A fitted model's guesses for real and hypothetical materials (not first-principles results)

[ML-r2SCAN] Cs3BeGaH7 [Cm]: average electron effective mass = 1.08 m_0
[ML-r²SCAN+rVV10] Mo1 Se4 Si1 [P-6m2]: average electron effective mass = 0.64 m_0
[ML-r²SCAN+U+rVV10] CsNiCl₃ (cesium nickel chloride) [P6₃/mmc]: average electron effective mass = 12.5 m_0
[ML-r2SCAN] Mg1 Ni2 O8 P2 [Cmce]: average electron effective mass = 14.6 m_0
[ML-r2SCAN] Zr5Sn7O24 [Pc]: average electron effective mass = 0.44 m_0
[ML-r²SCAN, without spin-orbit coupling, over all directions] Ac1 In1 O3 [Pm-3m]: average electron effective mass = 0.28 m_0
[ML-r²SCAN+U+rVV10] Br1 Cl3 Gd1 Ti1 [Cm]: average electron effective mass = 9.4 m_0
[ML-r2SCAN] Al1 Be1 Cu1 Mg1 S4 [P2₁/c]: average electron effective mass = 0.50 m_0
[ML-r2SCAN] La3 O13 Si4 Y1 [P-1]: average electron effective mass = 7.1 m_0
[ML-r²SCAN+rVV10] Cs2 La1 P2 S7 [P2₁/c]: average electron effective mass = 2.00 m_0
[ML-r²SCAN+rVV10] Br1 Cd1 I1 O2 Pb2 [Cm]: average electron effective mass = 0.49 m_0
[ML-r²SCAN+U+rVV10] F13 Mn2 O3 V3 [Cmc2₁]: average electron effective mass = 15.6 m_0
[ML-r²SCAN+rVV10] Pa1 Pt2 S6 Tl3 [C2/m]: average electron effective mass = 0.83 m_0
[ML-r2SCAN] Cd1 O40 Si8 Sr23 [P4]: average electron effective mass = 0.53 m_0
[ML-r²SCAN+U] Al1 La1 Mg2 Ni2 O7 [Ima2]: average electron effective mass = 1.57 m_0
[ML-r²SCAN+rVV10] BH₈CSe₂ [P-1]: average electron effective mass = 0.91 m_0